Within ML-r2SCAN meta-GGA, amorphous Si53Y47 oxide (remark: a learned potential made the glass) is found to have an estimated E_gap (incl. tail states) of 4.7 eV. Si₂₆.₁La₈.₇O₆₅.₂ glass was studied in ML-r2SCAN meta-GGA (remark: a learned potential made the glass), where its estimated E_gap (incl. tail states) equals 4.5 eV.